Machine-learning estimates, not calculations

* orthorhombic Ti2Se(010) on top of cubic SrMg(100): ML-r2SCAN+rVV10 W_sep 1.76 J/m^2